# Properties predicted by machine learning

When Ti2Pd3 on 4H-SiC(000-1) is calculated with ML-r2SCAN with HSE06 band edges (remark: this method failed a lab check), the n-type SBH is 1.40 eV.
When the c-BN(110)/YIn interface is calculated with ML-r2SCAN with HSE06 band edges (remark: this method failed a lab check), the n-type SBH is 2.67 eV.
When LuSi on O-terminated diamond(111) is calculated with ML-r2SCAN with HSE06 band edges (remark: this method failed a lab check), the n-type SBH is 3.38 eV.
We ran ML-r2SCAN with HSE06 band edges on the Si(111)/Ti₃Ir interface (remark: this method failed a lab check) and found that its n-type SBH is 0.29 eV.